Predictions of a model fitted to DFT for possibly hypothetical materials (not first-principles results)

ML-r2SCAN predicts that the (110) surface of VNb2N5 (Cmc21) has a surface energy of 1.0 J/m². ML-r2SCAN+rVV10 with HSE06 band edges predicts that Ce(001) on HfSiO4(100) (zircon structure) has an n-type barrier height of 1.9 eV. ML-r2SCAN+rVV10 with HSE06 band edges gives a vacancy on the phosphorus sublattice in monoclinic P2 Se6 Tl1 Y1 (P21) (in the growth that favours it most) (remark: further charges may be stable) a defect formation energy E^f for a mid-gap Fermi level of 1.5 eV. ML-r2SCAN+rVV10 with HSE06 band edges predicts that Ag(111) on Sb2O3(100) (valentinite structure) has an n-type barrier height of 1.0 eV. ML-r2SCAN+U gives triclinic Gd1 Mn1 O6 Zn2 (P-1) a compression modulus of 150 GPa. ML-r2SCAN predicts that Na10Hf8Ag3Au3O24 (P-3) (at 300 K) has a κ_lat without phonon-isotope scattering of 2.4 W m⁻¹ K⁻¹. ML-r2SCAN gives tin dissolved at low concentration in bcc Ca a ΔH_sol (elemental solute reference) of -1.4 eV. ML-r2SCAN+rVV10 gives the (110) surface of cubic K2 Ni2 Se3 (P213) a surface energy of 0.4 J/m². ML-r2SCAN with hybrid band edges predicts that the GaSb/Ga0.8Nb0.2O1.7 interface (remark: a learned potential made the glass; this method failed a lab check) has a conduction-edge offset (Ga0.8Nb0.2O1.7 minus GaSb) of 0.8 eV. ML-HSE06 predicts that Ce on Ca's site in CaZn2Sb2 (P-3m1) (remark: further charges may be stable) has a (1+/0) thermodynamic transition level above the valence band edge of 0.3 eV. ML-r2SCAN+rVV10 predicts that triclinic C7H6I2N2S (P-1) has a heat of formation of 0.0 eV atom⁻¹. ML-r2SCAN predicts that Ir-doped Au at 500 K has a GB segregation free energy of -0.1 eV. ML-r2SCAN with HSE06 band edges predicts that Ti3Sb on Si(001) (remark: this method failed a lab check) has an n-type barrier height of 0.3 eV. ML-r2SCAN+rVV10 predicts that RhF3 (0001) grown on CuInO2 (01-12) (remark: this method failed a lab check) has a work of interfacial separation of 1.8 J/m². ML-r2SCAN+rVV10 predicts that amorphous 36.1La2O3·27.9B2O3·36.1SiO2 (remark: a learned potential made the glass) has a ΔEf of -3.3 eV atom⁻¹. ML-r2SCAN gives the (011) surface of NaMoO2(AsO4) (Pnma) a surface energy of 0.4 J/m². ML-r2SCAN gives tetragonal Co1 Fe2 V1 (P4/mmm) a plasma frequency ωp of 4.7 eV. ML-r2SCAN+rVV10 predicts that a-Hf0.8Si0.13Al0.07O0.824N0.761 (remark: a learned potential made the glass) has an elastic modulus of 163 GPa. ML-r2SCAN+rVV10 gives monoclinic Ca1 Cl5 Hg1 K1 (C2/c) (temperature: 300) a mean κ_lat at room temperature with no phonon–isotope scattering (r2SCAN phonon BTE) of 0.4 W m⁻¹ K⁻¹. an ML model of the study of a defect (r2SCAN, against HSE06's band edges) predicts that an interstitial hydrogen atom in orthorhombic B3 O6 Y1 (Ibam) (remark: further charges may be stable) has a defect formation enthalpy at mid-gap EF under the growth conditions most favourable to the defect of 1.9 eV. ML-r2SCAN+rVV10 with HSE06 band edges gives rhombohedral GeTe (11-20) with a Pt3Si (11-1) overlayer (remark: this method failed a lab check) an n-type barrier height of 0.7 eV. ML-HSE06 gives tetragonal Cs2 K1 O8 Ta1 (I-42m) an estimated band gap Eg of 5.4 eV. ML-r2SCAN+rVV10 gives Rh(001) on NbC(110) (rock salt structure) (remark: this method failed a lab check) a work of separation (WoS) of 5.1 J/m². ML-r2SCAN+U+rVV10 gives MoF4 (C2/c) a shear modulus of elasticity of 22 GPa.